# Learned estimates of DFT results for materials that may not exist

According to ML-r2SCAN, a pair of W_Pb and Pb_W antisite defects in PbW2O8 in P213 (charge: 0) has an energy to exchange two nearby atoms of 2.9 eV.

According to ML-r2SCAN, the (100) surface of KNa2Li3B12O21 in P21/c (from the bulk band edges) has an ionization energy of 6.8 eV.

According to ML-r2SCAN+rVV10 and HSE06, Au2GeF8 in C2/m has a static dielectric constant of 6.3.

According to ML-r2SCAN+U, ZnNi3O4 in P4/mmm has a bulk modulus of 208 GPa.

At the ML-r2SCAN level, the KNiV3O9(11-20) surface in P-6c2 (from the bulk band edges) shows an ionization energy of 8.2 eV.

According to ML-r2SCAN+rVV10, R-3m bismuth selenide (0001)/P3221 silica(01-11), coincidence cell 2 (remark: this method failed a lab check) has a work of separation of 0.5 J/m².

At the ML-r2SCAN+rVV10 with HSE06 band edges level, a P2/c scandium niobate (110)/P212121 barium metasilicate (001) stack shows a valence offset (film less substrate) of 0.3 eV.

At the ML model of a dielectric-dependent hybrid with spin–orbit coupling level, NaTa0.75Sb0.25O3/LaAlO3 on Sr0.5Ca0.5TiO3(001) (remark: this method failed a lab check) shows an electron barrier from the first layer into the second of 1.1 eV.

According to ML-r2SCAN+rVV10 with HSE06 band edges, Ir(111) on V2O5(001) (shcherbinaite structure) has an electron barrier of 0.5 eV.

According to ML-r2SCAN+rVV10 with HSE06 band edges, P63/mmc Ti2AlN(0001)/C2/m arsenic telluride (001) (remark: this method failed a lab check) has an electron barrier of 0.1 eV.

According to ML-r2SCAN+rVV10, C4H6N2O4Ru in P1 has a mean electron effective mass of 6 m_e.

According to ML-r2SCAN+rVV10, ZnPdScF7 in P63/m has a mean lattice thermal conductivity with one isotope of each element at 300 K by the Boltzmann equation in r2SCAN of 3 W/(m K).